Neither calculated nor measured, every value below is a machine-learned model's estimate of what the named method would find. Some random noise has been added.

Checked the estimated r2SCAN dopant segregation energy (best interface site relative to the semiconductor interior, negative if the interface is preferred) for a single Co interstitial placed at the Sr-on-Si(111) interface (remark: an idealized interface) and got -2.3 eV.
The pair stabilization energy (energy saved by combining two neutral defects into a neutral complex) for an interstitial Zr atom with substitutional Sb on the O site as its nearest neighbour in wurtzite ZnO, according to estimated HSE06, is 2.25 eV.
With exchange and correlation described by estimated HSE06, the pair stabilization energy (energy saved by combining two neutral defects into a neutral complex) for the nearest-neighbour pair of Al at a site normally held by Ge and a single Li atom replacing Ge in Ge is 0.54 eV.
Applied to the defect in Ge made by adding one Ta atom in an interstitial position to the vacancy-centred N4V cluster, estimated HSE06 gives the attachment energy (one extra neutral interstitial joining a neutral cluster, positive if bound) as about 3.9 eV.
System: a substitutional N atom placed at the CoSi2 (fluorite type)-on-Si(110) interface (remark: an idealized interface); functional: estimated r2SCAN; interface segregation energy (referenced to the dopant inside the semiconductor, negative if the best interface site attracts it): -1.4 eV.
The binding energy of the added interstitial for one vanadium atom in an interstitial position added to a vacancy decorated with three Bi on adjacent substitutional sites in Si (remark: all defects neutral), according to estimated HSE06, is 1.47 eV.
